Surrogate-model predictions

Tc(101̄0) [P6₃/mmc]/RbNdSe₂(0001) [R3̄m] | ML-estimated r²SCAN+rVV10 (remark: this method failed a lab check: work of separation) | work per unit area to separate the interface into two free surfaces: 0.5 J/m²
Fm-3m TaN(100) on I-42d CuPN2(101) | ML-estimated r²SCAN+rVV10 (remark: this method failed a lab check: work of separation) | work per unit area to separate the interface into two free surfaces: 2.41 J/m²
TaIr₃(111) [Pm3̄m]/SrCaGe(001) [Pnma] | ML-estimated r²SCAN+rVV10 (remark: this method failed a lab check: work of separation) | work per unit area to separate the interface into two free surfaces: 2.39 J/m²
I4/mmm Rb2HgO2(101) on P21/c ZrO2(110) | ML-estimated r²SCAN+rVV10 | work per unit area to separate the interface into two free surfaces: 1.14 J/m²